Surrogate-model predictions

| crystal | symmetry | case | functional | migration barrier [eV] |
|---|---|---|---|---|
| SiC (carborundum) | F-43m, No. 216 | Si-vacancy-assisted migration of Si-site Hf, 3C, -2 charge state | ML-estimated r2SCAN | 3.91 |